Formula & Space group & System & Theory & Remark & Result \\
\hline
Lu2GaSeO3 & P1 & - & ML-r2SCAN & - & modulus of rigidity (G) 49 GPa \\
Ti$_{3}$YGdO$_{9}$ & #6 & - & ML-r2SCAN & - & compression modulus 178 GPa \\
Ni$_{8}$AlSb$_{2}$P$_{2}$ & #69 & - & ML-r2SCAN & - & modulus of rigidity (G) 52 GPa \\
Ta$_{4}$ZnTe$_{4}$ & #15 & - & ML-r2SCAN & - & formation energy per atom -0.36 eV/atom \\
Sb$_{2}$Te$_{3}$ monolayer on a TiN(110) electrode & - & - & ML-r2SCAN+rVV10 with HSE06 band edges & this method failed a lab check & n-type barrier height -0.36 eV \\
EuDy2S4 & Pnma & - & ML-r2SCAN & - & average electron effective mass 0.62 m_0 \\
interface between YRu and a-Al$_{2}$O$_{3}$, with 2 O/nm² at the interface & - & - & ML-r2SCAN & a learned potential made the glass; this method failed a lab check & effective metal work function 3.35 eV \\
Mg2HgAs8 & P3121 & temperature: 300 & ML-r2SCAN & - & average LTC at 300 K excluding isotope scattering, from r2SCAN Boltzmann transport calculations 0.94 W/m·K \\
AuF$_{3}$ (001) surface & #62 & from the bulk band edges & ML-r2SCAN & - & E$_{vac}$ − E$_{VBM}$ 9.16 eV \\
In0.125Ga0.875Sb/In0.625Al0.375As0.5Sb0.5 on InP(110) & - & - & ML-HSE06 with spin–orbit coupling & this method failed a lab check & conduction band offset of In$_{0.625}$Al$_{0.375}$As$_{0.5}$Sb$_{0.5}$ with respect to In$_{0.125}$Ga$_{0.875}$Sb -0.06 eV \\
Ta$_{2}$HfSiN$_{6}$ & #24 & - & ML-r2SCAN & - & modulus of rigidity (G) 121 GPa \\
BiAu$_{5}$Ir$_{6}$ (123) surface & #71 & - & ML-RPBE & - & RPBE adsorption energy of H -0.41 eV \\
TiY$_{2}$O$_{5}$ & #62 & pair of Y_Ti and Ti_Y antisite defects, charge: 0 & ML-r2SCAN & - & energy required to interchange two atoms on nearby lattice sites 2.98 eV \\
CdTe2BaP4 & I-42m & - & ML-HSEsol & - & predicted electronic band gap 0.72 eV \\
MgTe/Hg0.375Cd0.625Se0.5625Te0.4375 on CdTe(001) & - & - & ML-HSE06 with spin–orbit coupling & this method failed a lab check & valence band offset of MgTe with respect to Hg$_{0.375}$Cd$_{0.625}$Se$_{0.5625}$Te$_{0.4375}$ -0.60 eV \\
TlY on amorphous HfO2 & - & - & ML-r2SCAN & a learned potential made the glass; this method failed a lab check & effective metal work function 3.30 eV \\